Compound, Symmetry, Case, Functional, Remark, Result
monoclinic ScWN3, C2/c, native W interstitial, ML-HSE06, further charges may be stable, (+/0) CTL above the VBM 2.38 eV
CaNiSi2O6 clinopyroxene, -, -, ML-r2SCAN+U, -, formation energy -2.89 eV per atom
orthorhombic RbNbO3, Amm2, -, ML-r2SCAN, without LO-TO splitting, highest-frequency Γ mode without LO–TO splitting 664 cm-1
1L PtTe2 contacted by Au(100), -, -, ML-r2SCAN+rVV10, -, unrelaxed work of separation W_sep 1.06 J/m2
CaEuI4, P2/m, (001) surface, ML-r2SCAN+rVV10, -, ionisation energy 4.10 eV
monoclinic Ni2Si(P2O7)2, C2/c, (310) facet, ML-r2SCAN+U, -, surface energy per unit area 0.91 J/m2
gadolinium orthoferrite (GdFeO3), -, -, ML-HSE06, -, high-frequency dielectric constant ε∞ 5.13
a-Zn0.86Al0.14Ox, -, -, ML-r2SCAN+rVV10, a learned potential made the glass, Young's modulus 91 GPa
rhombohedral Bi, R-3m, dilute Al solute, ML-r2SCAN+rVV10, -, enthalpy of dissolution of the solute from its elemental form 0.83 eV
rhombohedral Tl3CoO6, R-3, "(10-11) facet, from the bulk band edges", ML-r2SCAN, -, ionisation energy 6.21 eV
Mg5Ni2O8, R-3m, at 300 K, ML-r2SCAN+U, -, lattice thermal conductivity κ_pure of isotopically pure material 16.5 W m-1 K-1
cubic Ir, Fm-3m, dilute In solute, ML-r2SCAN, -, enthalpy of dissolution of the solute from its elemental form 0.51 eV
cubic Sc5Zn2B3, I-43m, -, ML-PBEsol, -, bulk modulus B0 98 GPa
orthorhombic Sr2GeO4, Cmce, "O-site vacancy, growth conditions giving the lowest defect formation energy", ML-r2SCAN with HSE06 band edges, further charges may be stable, ΔHf (EF = E_VBM + Eg/2) 0.52 eV
amorphous In72W19Al9 oxide, -, -, ML-r2SCAN+rVV10, a learned potential made the glass, formation energy -2.03 eV per atom
Ra3GeO5, I4/mcm, -, ML-r2SCAN, -, formation energy -2.60 eV per atom
monoclinic HfAu4Zn, C2/m, (20-1) facet, ML-r2SCAN, -, WF 4.64 eV
KBrO3(11-20) deposited on cubic ZnS(110), -, -, ML-r2SCAN+rVV10 with HSE06 band edges, -, valence band offset (KBrO3 relative to ZnS) -1.86 eV
a-Al0.64La0.25Zr0.11Ox, -, -, ML-r2SCAN+rVV10, a learned potential made the glass, Young's modulus 114 GPa
Ta5B6(010) on AgI(111)B, -, -, ML-r2SCAN+rVV10, this method failed a lab check, work of separation 1.31 J/m2
orthorhombic EuAuGe, Imm2, -, ML-r2SCAN, -, Drude plasma energy ħΩ_p 2.50 eV
hexagonal AgAuIn2O4, P-6m2, -, ML-PBEsol, -, intrinsic resistivity at 300 K 28.2 micro-ohm cm
Bi2Te3(0001) deposited on Sb2S3(101), -, -, ML-r2SCAN+rVV10 with HSE06 band edges, -, valence band offset (Bi2Te3 relative to Sb2S3) 0.60 eV
ZnSTe (12.5% Te)/AlGaAs (18.75% Al) heterostructure grown on GaAs(110), -, -, ML-HSE06 + spin-orbit coupling, this method failed a lab check, valence band offset (ZnS0.875Te0.125 relative to Al0.1875Ga0.8125As) -0.87 eV